Estimates, from a fitted model

Columns: ML-estimated C_44 [GPa]; ML-estimated thermal conductivity k [W m⁻¹ K⁻¹]
Br2CsRb | 5.3, 0.9
Br3Lu | 6.6, 1.5
Sr4PdO6 | 58, 2.1
Cl2CsRb | 5.6, 0.9
AgBi | 6.6, 17
Al4Ge2MnTm2 (I4/mmm, tetragonal) | 48, 15
F6Te | 5.7, 1.9
Cr2NaO8Rb3 (P-3m1, trigonal) | 14, 1.5
Ti0.12V0.88 | 39, 17
Zr0.82Ho0.18O1.909 | 72, 1.9
Hf0.3Co0.7 | 80, 13
B2HoNNi2 | 74, 22
YNi2B1.4Zn0.6C | 60, 22
Lu0.3Er0.7PO4 | 74, 6.2
BMg (Fm-3m, cubic) | 42, 100
F3NaSr | 26, 2.9
Br6O13Sb4Sr4W2 | 19, 0.8
Al3Ga3O5V2 | 74, 5.1
Br7NaPb3 | 9, 0.33
Zn0.943O0.97Sn0.03 | 44, 18
F22O4Se5 | 4.4, 1.2
Dy2Pt2O7 | 90, 5.9
F2Si | 7.2, 4.0
Mn0.27Ni0.73 | 120, 61